# Approximate values from a learned model for materials that may not exist (not simulated directly)

monoclinic AgGa8In2 (C2/m)
functional: ML-r2SCAN meta-GGA
shear modulus: 10.3 GPa

hexagonal B2Fe13Y3 (P6/mmm)
functional: ML-r2SCAN meta-GGA
shear modulus: 74 GPa